Surrogate-model predictions

According to surrogate r2SCAN+rVV10, an Y2BiO2(101)/trigonal La2O3(0001) stack (remark: this method failed a lab check: work of separation) has an interfacial work of separation of 1.25 J/m².

According to surrogate r2SCAN+rVV10, a V(100)/SiGe(110) stack (remark: this method failed a lab check: work of separation) has an interfacial work of separation of 3.76 J/m².

According to surrogate r2SCAN+rVV10, Fm-3m VN(100) on P-3m1 Ti2O(0001) has an interfacial work of separation of 4.29 J/m².

At the surrogate r2SCAN+rVV10 level, a Gd2BiO2(001)/PdGa(110) stack shows an interfacial work of separation of 2.54 J/m².

According to surrogate r2SCAN+rVV10, a Bi(0001)/Ta2N(0001) stack has an interfacial work of separation of 1.61 J/m².

According to surrogate r2SCAN+rVV10, a ZrMo2(110)/ThTe(110) stack has an interfacial work of separation of 2.9 J/m².

At the surrogate r2SCAN+rVV10 level, a NbAu2(11-20)/HfW2(100) stack shows an interfacial work of separation of 4.91 J/m².

At the surrogate r2SCAN+rVV10 level, an InN(11-20)/AcOCl(001) stack shows an interfacial work of separation of 1.1 J/m².

According to surrogate r2SCAN+rVV10, Sc(0001)/Ti-terminated Ti5Si3(10−11) (Mn5Si3 type) (remark: this method has passed no lab check, and failed one on pairs that react) has an interfacial work of separation of 3.23 J/m².

According to surrogate r2SCAN+rVV10, a BaAg2(011)/Nb3Si2(111) stack has an interfacial work of separation of 1.79 J/m².

At the surrogate r2SCAN+rVV10 level, a PdHg(101)/ZnF2(110) stack (remark: this method failed a lab check: work of separation) shows an interfacial work of separation of 0.54 J/m².

At the surrogate r2SCAN+rVV10 level, a Fe3O4(111)/FeSn(10-10) stack shows an interfacial work of separation of 1.69 J/m².

At the surrogate r2SCAN+rVV10 level, an AcOBr(001)/6H SiC(10-10) stack shows an interfacial work of separation of 0.49 J/m².

At the surrogate r2SCAN+rVV10 level, P-3m1 Ta2C(0001) on P63/mmc LaSeF(0001) (remark: this method failed a lab check: work of separation) shows an interfacial work of separation of 1.16 J/m².

At the surrogate r2SCAN+rVV10 level, a PrB6(111)/HoHg(111) stack shows an interfacial work of separation of 2.05 J/m².

According to surrogate r2SCAN+rVV10, a NbP(101)/TiB2(0001) stack has an interfacial work of separation of 4.95 J/m².